Estimates for ideal, clean interfaces

When Ca (001) on a C49-structured TiSi₂ (001) substrate is calculated with ML-r2SCAN+rVV10 (remark: this method has passed no lab check, and failed one on pairs that react), the work of interfacial separation per unit area is 1.71 J m⁻².

We ran ML-r2SCAN+rVV10 on TiC (100) with an AuSn₄ (110) overlayer and found that its interface separation energy is 1.55 J m⁻².

We ran ML-r2SCAN+rVV10 on MgSe (100) with a CaTe (100) overlayer and found that its interface separation energy is 0.32 J m⁻².

When TaSe₃ (001) with a ThN (111) overlayer is calculated with ML-r2SCAN+rVV10, the interface separation energy is 2.84 J m⁻².

When Nb₂GaC (0001) with a Cr₃C₂ (100) overlayer is calculated with ML-r2SCAN+rVV10, the interface separation energy is 5.14 J m⁻².

When cubic La (110) with a PrMg₂ (100) overlayer is calculated with ML-r2SCAN+rVV10, the interface separation energy is 1.74 J m⁻².

We ran ML-r2SCAN+rVV10 on Pd (100) with a Ti₃SiC₂ (0001) overlayer and found that its interface separation energy is 5.39 J m⁻².

When Pm-3m HoHg(111) on Im-3m Nb(110) is calculated with ML-r2SCAN+rVV10, the interface separation energy is 2.84 J m⁻².